Neural-network predictions for real and hypothetical materials (not simulated directly).

ML-r2SCAN+rVV10 gives the zirconium cesium tantalum sulfide Zr2CsTaS2 (#160) a rigidity modulus of 38 GPa.

ML-r2SCAN meta-GGA predicts that NiAs9 (Cmcm) has an E_f of 0.0 eV/atom.

ML-HSE06 hybrid DFT predicts that the barium scandium vanadium oxide Ba3ScV3O12 (#8) has a predicted energy gap of 4.8 eV.

ML-r2SCAN meta-GGA gives Ca4Ga2Cu8NiGe2Rh (P1) a plasma frequency of 3.6 eV.

ML-G0W0 with spin-orbit coupling gives C10H12IN3O (#2) a predicted energy gap of 4.6 eV.

ML-DFT (PBEsol) gives Lu2BC2 (#139) an E_f of -0.6 eV/atom.

ML-r2SCAN meta-GGA gives CaCu4Al8 intermetallic (#139) a rigidity modulus of 75 GPa.

ML-r2SCAN meta-GGA predicts that Ba7Ti7NO23 (#20) has a clamped-ion dielectric permittivity ε(∞) of 5.1.

ML-r2SCAN+rVV10 predicts that amorphous Al32B31Si20Ga17 oxide (remark: a learned potential made the glass) has an elastic modulus (E) of 73 GPa.

ML-r2SCAN meta-GGA predicts that non-crystalline (SiO2)0.592(Sc2O3)0.246(Y2O3)0.162 (remark: a learned potential made the glass) has a predicted energy gap including band tails of 4.4 eV.

ML-r2SCAN+rVV10 with HSE06 band edges gives an Ir dopant on a Te site in rubidium telluride Rb2Te2 (#189) (remark: further charges may be stable) a charge-state transition level (-/0) referenced to the VBM of 1.4 eV.

ML-r2SCAN meta-GGA gives a Zn3Hf electrode on Al2O3 (remark: a learned potential made the glass; this method failed a lab check) a metal gate effective work function of 3.8 eV.

ML-RPBE predicts that the (010) surface plane of lanthanum platinum silicide La2Pt3Si5 (#36) has a ΔE_N (RPBE) of -0.7 eV.

ML-r2SCAN with HSE06 band edges predicts that MoB on GaN(000-1) (remark: this method failed a lab check) has an n-type SBH of 0.4 eV.

ML-r2SCAN+rVV10 with HSE06 band edges gives a Ni (100) contact to monolayer PtSe2 (remark: this method failed a lab check) an n-type SBH of 1.1 eV.

ML-r2SCAN+rVV10 predicts that Y8Cr7Te9 (Pmm2) has a bulk modulus of 65 GPa.

ML-HSE06 with spin–orbit coupling gives the Ge0.96875Si0.03125/Al0.6875In0.3125P interface on a (001) GaAs substrate (remark: this method failed a lab check) a CBO (second layer relative to the first layer) of -0.1 eV.

ML-HSE06 hybrid DFT gives the (100) surface of Sr2AsO3N (I-4) (from the bulk band edges) an ionization energy of 6.0 eV.

ML-r2SCAN meta-GGA gives the (Sr_Si + Si_Sr) defect complex in SrSiN2 (#122) (charge: 0) an E_f (close antisite pair) of 7.7 eV.

ML-r2SCAN meta-GGA predicts that the barium calcium scandium selenide BaCa2Sc6Se12 (#154) has an optical dielectric constant calculated with r2SCAN of 7.4.

ML-r2SCAN+rVV10 with HSE06 band edges predicts that a tetragonal TaO2 (100)/cubic K2SiF6 (111) stack (remark: this method failed a lab check) has an n-type SBH of 4.8 eV.

ML-r2SCAN+rVV10 with HSE06 band edges predicts that H on Se's site in Mg3HgSe4 (Pmn21) (in the growth that favours it most) (remark: further charges may be stable) has a defect formation energy at mid-gap of 1.8 eV.

ML-HSE06 hybrid DFT predicts that a Mo interstitial in tungsten molybdenum selenide WMoSe4 (#38) (remark: further charges may be stable) has a charge-state transition level (0/+) referenced to the VBM of 1.2 eV.

ML-r2SCAN+rVV10 gives monolayer PdS2 on MoSi2(110) a W_ad (unrelaxed) of 1.6 J m-2.